# Properties predicted by machine learning

* Na2BaMg(PO4)2 (space group P-3): ML-r²SCAN static dielectric constant 9.8